These calculated values have been blurred a little, so none is exact

| Formula | Symmetry | Case | Theory | Remark | Result |
|---|---|---|---|---|---|
| cubic TiC (titanium monocarbide) | Fm-3m | O diffusing interstitially, rock-salt | approximate r²SCAN | - | 3D migration barrier 4.72 eV |
| 2H-MoS2 | P63/mmc | Re on Mo's site next to a vacancy of S | approximate HSE06 | the donor level of Re_Mo is probably too deep | association energy for (Re_Mo–V_S)^{0} formed from Re_Mo^{+} + V_S^{-} (positive means attraction) 1.01 eV |